Estimates, from a fitted model

# ML-estimated fundamental gap [electron volts]; ML-estimated characteristic Debye temperature [K]
Ba$_{0.69}$Ca$_{1.31}$ZnWO$_6$ 3.6 395
CuIn$_{0.5}$Al$_{0.5}$Se$_2$ 1.6 246
TiCr2O5 2.3 646
Cs$_3$H$_3$O$_9$S$_2$ 7.0 190
Cl$_7$InTe 3.1 154
FeZn3As3 [P63/mmc] 0.57 286
Be$_2$Si 1.1 959
HoKO$_2$ 6.0 400
ErHSe 2.2 322
In$_2$K$_3$Li$_9$S$_9$ 3.6 330
Li$_{0.88}$Cu$_{0.12}$AlSe$_2$ 3.1 271
As$_2$BaMg$_2$ 1.5 318
Zn$_{0.01}$Ga$_{0.98}$As$_{0.99}$Se$_{0.02}$ 1.4 336
BaMg$_6$O$_8$ 6.0 653
KAl$_{0.15}$I$_{0.85}$ 2.9 136
PRb$_3$ 0.9 142
Ga$_{1.29}$Cr$_{0.71}$O$_3$ [P6$_1$, hexagonal] 3.4 619
ErFeS$_9$Y$_4$ 1.3 310
B$_{14}$Ba$_6$Ga$_4$S$_{33}$ 3.3 280
H$_9$NaO$_5$ 6.6 409
Hf0.2Zr0.8GeO4 5.5 584
K$_{10}$Se$_{17}$Si$_4$Zn$_4$ 3.0 190
K4H3BrO3 5.1 228
AgBaNdS$_3$ 2.5 249
NaTaTeSe2O10 3.8 300
K1.9Cs0.1NaAlF6 10.6 429
Dy$_3$InSe$_{0.15}$S$_{2.85}$O$_3$ 2.5 312
Gd$_{0.8}$La$_{0.2}$H$_3$ 2.4 398
Cd$_3$MgS$_4$ 3.0 236
Tl$_6$Mg$_{0.94}$Co$_{0.06}$Te$_2$O$_{10}$ 2.5 207
Ce$_{0.75}$La$_{0.25}$Cd$_3$P$_3$ 0.71 262
Cu3NbS3.5Se0.5 2.5 288